# Values estimated by a neural network for real and hypothetical materials

ML-HSE run on Al2O6W (space group P-31m, trigonal) finished: predicted E_gap with SO coupling = 3.73 eV
ML-r²SCAN run on CoMn3V2 (space group Pmm2, orthorhombic) finished: predicted E_gap with SO coupling = 0.00 eV